Rough figures, taken from calculations and perturbed at random

approximate HSE06 run on beta-Ga2O3 (C2/m), F on O's site next to Ge on Ga's site finished: transition level above valence band (+2/0) = 3.65 eV